Estimates for ideal, clean interfaces

Compound  Method  Remark  Result
triclinic Nb₂Se₉ (010)/orthorhombic Ba₃P₄ (110)  surrogate r²SCAN+rVV10  -  work of separation (WoS) 0.99 J m⁻²
orthorhombic PtSi (101)/fcc Co (110)  surrogate r²SCAN+rVV10  -  work of separation (WoS) 3.56 J m⁻²
hexagonal V₂AlC (0001)/monoclinic ScAl₃N₄ (010) [wurtzite (11-20)]  surrogate r²SCAN+rVV10  this method failed a lab check: work of separation  work of separation (WoS) 2.82 J m⁻²
orthorhombic Ti₆Ge₅ (110)/cubic MgAu (110)  surrogate r²SCAN+rVV10  -  work of separation (WoS) 2.22 J m⁻²
rock-salt LaBi (100)/cubic Mo₃Si (110)  surrogate r²SCAN+rVV10  -  work of separation (WoS) 2.19 J m⁻²
Fm-3m ScS(100) on Fm-3m KF(100)  surrogate r²SCAN+rVV10  this method failed a lab check: work of separation  work of separation (WoS) 0.58 J m⁻²
CsCl-type NdHg (100)/orthorhombic Pd₇Se₄ (100)  surrogate r²SCAN+rVV10  -  work of separation (WoS) 3.65 J m⁻²
CsCl-type TmTl (110)/monoclinic ZnSiO₃ (100)  surrogate r²SCAN+rVV10  this method failed a lab check: work of separation  work of separation (WoS) 2.4 J m⁻²
C40 TaGe₂ (0001)/cubic NdB₆ (111)  surrogate r²SCAN+rVV10  -  work of separation (WoS) 2.22 J m⁻²
hexagonal La (0001)/cubic AlP (111)A  surrogate r²SCAN+rVV10  this method failed a lab check: work of separation  work of separation (WoS) 2.06 J m⁻²
fcc Ac (100)/tetragonal SrHBr (001)  surrogate r²SCAN+rVV10  this method failed a lab check: work of separation  work of separation (WoS) 0.35 J m⁻²
A15 Nb₃Au (100)/D022 NbGa₃ (101)  surrogate r²SCAN+rVV10  -  work of separation (WoS) 4.06 J m⁻²
cubic NiAl (110)/cubic ZrRu (110)  surrogate r²SCAN+rVV10  -  work of separation (WoS) 3.77 J m⁻²
antifluorite Rh₂P (110)/perovskite YScO₃ (110)  surrogate r²SCAN+rVV10  this method failed a lab check: work of separation  work of separation (WoS) 1.07 J m⁻²
P213 RhSi(111) on Pbam Y4C5(010)  surrogate r²SCAN+rVV10  -  work of separation (WoS) 3.5 J m⁻²
cubic K₂Pt (111)/tetragonal GeO₂ (101)  surrogate r²SCAN+rVV10  -  work of separation (WoS) 0.81 J m⁻²
bcc Ta (100)/C15 NdPt₂ (111)  surrogate r²SCAN+rVV10  -  work of separation (WoS) 3.9 J m⁻²
orthorhombic BaSiN₂ (010)/cubic GaP (110)  surrogate r²SCAN+rVV10  -  work of separation (WoS) 0.51 J m⁻²
Cmcm ZrSi2(001) on C2/m Hf2Te(001)  surrogate r²SCAN+rVV10  -  work of separation (WoS) 1.92 J m⁻²
bcc Nb (110)/orthorhombic PdGe (011)  surrogate r²SCAN+rVV10  -  work of separation (WoS) 3.25 J m⁻²
C2/m TaSb2(001) on I4/m Ti5Se4(110)  surrogate r²SCAN+rVV10  -  work of separation (WoS) 1.75 J m⁻²
Pnma BaI2(100) on P4/nmm TmOI(001)  surrogate r²SCAN+rVV10  -  work of separation (WoS) 0.19 J m⁻²
R-3m HgIn(10-14) on Fm-3m Pd(100)  surrogate r²SCAN+rVV10  -  work of separation (WoS) 3.13 J m⁻²
orthorhombic Ag₂SiO₃ (001)/orthorhombic PbBi₂S₄ (001)  surrogate r²SCAN+rVV10  -  work of separation (WoS) 1.06 J m⁻²
hexagonal Ti₂GaC (0001)/cubic DyH₂ (111)  surrogate r²SCAN+rVV10  -  work of separation (WoS) 2.56 J m⁻²
tetragonal Ta₄N₅ (001)/hexagonal NbN (101̄2)  surrogate r²SCAN+rVV10  -  work of separation (WoS) 4.03 J m⁻²
cubic InSb (110)/monoclinic LuNbO₄ (110)  surrogate r²SCAN+rVV10  -  work of separation (WoS) 0.44 J m⁻²
monoclinic Ni₃Sn₄ (201̄)/tetragonal ZrH₂ (101)  surrogate r²SCAN+rVV10  -  work of separation (WoS) 1.93 J m⁻²
ilmenite-type CaSnO₃ (0001)/cubic K₂Se (111)  surrogate r²SCAN+rVV10  -  work of separation (WoS) 1.17 J m⁻²
half-Heusler YNiSb (110)/cubic PrN (100)  surrogate r²SCAN+rVV10  -  work of separation (WoS) 1.25 J m⁻²
Re (0001)–ZnGa₂O₄ (001) (spinel type) interface  surrogate r²SCAN+rVV10  this method failed a lab check: a work of adhesion's change between two substrates  interfacial cleavage energy 1.4 J m⁻²
Pm-3m ScAl3(100) on R-3m SrCN2(01-12)  surrogate r²SCAN+rVV10  this method failed a lab check: work of separation  work of separation (WoS) 0.92 J m⁻²